ML estimates for real and hypothetical materials

At the ML-DFT-r2SCAN level, the (101̄1) PtTl₃Rb₃O₈ surface [No. 166] shows a surface energy of 0.59 J/m2.

At the ML-DFT-r2SCAN level, the (001) MgIr₂CaSi surface [No. 129] shows a surface energy of 1.14 J/m2.